# Approximate values from a learned model for real and hypothetical materials (not calculations)

Q: What does ML-DFT-r2SCAN give for a-SiO₂/(Y,Th)Ox/a-HfO₂ (Y:Th = 50:50 in the interlayer) (remark: a learned potential made the glass; this method failed a lab check; the HfO2 is largely crystalline)?
A: The threshold-voltage change (ΔVTH) is -0.377 V.

Q: What does ML-RPBE give for a (001)-oriented Bi₃AgZr₂ surface (P4̄m2, tetragonal)?
A: The RPBE adsorption energy of N is 0.14 eV.